Machine-learning estimates, not calculations

With surrogate r2SCAN+rVV10, we obtain for P63/mmc La(0001) on Pnma PtSi(011) a work of separation of 3.02 J m⁻². Calculations on Pm-3m HoHg(110) on P-31c Ti6O(10-10) with surrogate r2SCAN+rVV10 yield a work of separation of 2.89 J m⁻².